According to ML-HSE, CaMg23O24 (calcium magnesium oxide) in Fmmm has an estimated bandgap of 6.28 eV.